Machine-learning estimates, not calculations

ML-HSE06 run on Hf0.5Zr0.5O2 in hafnia's polar orthorhombic form, with Hf and Zr in alternate (001) planes, missing Hf atom beside a Fe_Zr substitution finished: binding energy (positive if they attract) (Fe_Zr(-1) + v_Hf(-1) → Fe_Zr–v_Hf(-2)) = 0.32 eV
surrogate HSE06 run on baddeleyite-type hafnium oxide, interstitial vanadium paired with interstitial Ni finished: binding energy (positive if they attract) (Ni_i(0) + vanadium_i(+1) → Ni_i–vanadium_i(+1)) = 0.5 eV
surrogate HSE06 run on tungstenite (WS2) [P63/mmc], Ga replacing a S atom paired with interstitial F finished: complex binding energy, Ga_S(-1) + F_i(-1) → Ga_S–F_i(-2) = -0.09 eV
surrogate HSE06 run on B1 MgO, Sn at a site normally held by Mg and a single H interstitial side by side finished: association energy for Sn_Mg(+2) + H_i(+1) → Sn_Mg–H_i(+3) = -0.87 eV
ML-predicted r2SCAN run on ZnTe [F-43m], W_Zn–V_Zn pair [-2], zinc-blende finished: migration barrier = 1.61 eV
estimated r2SCAN run on In2O3, vacancy-assisted Sr on In sites (with V_In) in charge state -4, bixbyite finished: hopping barrier for long-range diffusion = 2.27 eV
ML-HSE06 run on monoclinic ZrO2, Cl interstitial beside a F_O substitution finished: Fermi-level-dependent binding energy at the host's own trapped hole's level = -0.18 eV
surrogate HSE06 run on rutile SnO2, single B atom replacing Sn paired with Mg occupying one Sn site at nearest-neighbour distance finished: neutral complex dissociation energy = 1.43 eV
ML-estimated HSE06 run on ZnO [P63mc], migration of interstitial N, wurtzite, charge +3 finished: migration barrier = 1.46 eV
ML-estimated HSE06 run on rhombohedral LaAlO3, W on the La sublattice next to an extra K atom between lattice sites finished: binding energy with the Fermi level at the conduction band's bottom = 1.14 eV
estimated HSE06 run on CaF2 [Fm-3m], complex of Be occupying one Ca site and one F atom in an interstitial position at nearest-neighbour separation finished: fixed-charge binding energy for Be_Ca(0) + F_i(0) → Be_Ca–F_i(0) = 0.76 eV
ML-HSE06 run on β-Si3N4, nearest-neighbor pair of substitutional zirconium on the silicon sublattice and a Ge_Si substitution (remark: shallow levels aren't counted) finished: ε(0/-2) referenced to the valence band edge = 4.39 eV
estimated HSE06 run on litharge-type SnO, complex of K in place of one Sn atom and substitutional Mg on the Sn sublattice (remark: shallow levels aren't counted) finished: 0/-1 charge-state transition energy above the VBM = 0.15 eV
ML-HSE06 run on rutile TiO2 [P42/mnm], complex of Li occupying one Ti site and the C-on-O substitution at nearest-neighbour separation finished: reaction energy gain for C_O(+6) + Li_Ti(-3) → C_O–Li_Ti(+3) = 2.05 eV
ML-estimated HSE06 run on wurtzite BeO, Cd_Be-Sc_Be pair finished: binding energy of the pair in charge state -1 = 1.18 eV
estimated HSE06 run on c-BN, vacant N site beside substitutional Li on the B sublattice (remark: shallow levels aren't counted) finished: E(+1/0) − E_VBM = 1.31 eV
surrogate HSE06 run on SiC [F-43m], vacancy-mediated Sn diffusion, 3C, on Si's site, paired with a vacancy of Si, charge 0 finished: diffusion barrier = 6.03 eV
ML-HSE06 run on zinc-blende GaP [F-43m], single B atom replacing Ga and a single Cl atom replacing P side by side finished: binding energy (positive if they attract) (B_Ga(0) + Cl_P(0) → B_Ga–Cl_P(0)) = 0.53 eV
estimated HSE06 run on zinc-blende ZnSe [F-43m], Ag_Zn-K_i pair finished: binding energy when E_F lies at the valence band's top = 0.22 eV
ML-predicted HSE06 run on alpha-quartz SiO2 [P3221], F on O's site next to interstitial Cu finished: binding energy of the pair in charge state -2 = 0.07 eV
ML-estimated HSE06 run on InGaZnO4 [P2/m], Li_Zn-Na_Zn pair, an ordered alloy finished: neutral-state association energy = 0.53 eV
surrogate HSE06 run on zinc-blende GaAs, Cl substituting for As next to interstitial Li finished: fixed-charge binding energy for Cl_As(0) + Li_i(+1) → Cl_As–Li_i(+1) = 0.28 eV
ML-HSE06 run on diamond-cubic Ge [Fd-3m], S substituting for Ge next to an extra, interstitial K atom finished: binding energy in the neutral charge state = 0.7 eV
ML-HSE06 run on silicon, interstitial N beside interstitial Cu finished: binding energy of the pair in charge state 0 = 1.48 eV
ML-estimated HSE06 run on corundum (Al2O3), F on O's site next to interstitial Li (remark: shallow levels aren't counted) finished: ε(+2/0) measured down from the conduction band edge = 1.51 eV
ML-estimated HSE06 run on antiferrodistortive SrTiO3, Ag_Ti-Ti_Sr complex (remark: shallow levels aren't counted) finished: ε(-1/-2) − E_V = 2.92 eV
surrogate HSE06 run on orthorhombic Si2N2O, first-neighbour pair formed by the Cl-on-O substitution and one C atom in place of a host N atom finished: binding energy for all-neutral constituents = 3.42 eV
surrogate HSE06 run on β-Ga2O3 [C2/m], nearest-neighbor pair of an O interstitial and Re on the Ga site (remark: shallow levels aren't counted) finished: location of ε(+3/+2) above the valence band edge = 0.97 eV
ML-r2SCAN run on AlAs, +3 state of diffusing Ga interstitials, zinc-blende finished: energy barrier for diffusion (excluding formation) = 1.16 eV
surrogate HSE06 run on cuprite Cu2O, nearest-neighbor pair of a C_i interstitial and a F atom occupying an O site (remark: shallow levels aren't counted) finished: 0/-1 level, VBM-referenced = 1.23 eV
estimated HSE06 run on zinc-blende SiGe, O_Si-F_i pair, an ordered alloy finished: reaction energy gain for O_Si(0) + F_i(-1) → O_Si–F_i(-1) = 1.17 eV
surrogate HSE06 run on cubic Y2O3, Y interstitial in the first coordination shell of one Zn atom in place of a host Y atom finished: charge-conserving binding energy for Zn_Y(-1) + Y_i(+3) → Zn_Y–Y_i(+2) = 2.14 eV